crystal & space group & method & result \\
\hline
MnAl2CdTe4Se & No. 81 & ML-r2SCAN & predicted energy band gap 2.05 eV \\
Hf2TaAl2ZnNi3 & Cmm2 & ML-PBEsol & elastic shear modulus 80 GPa \\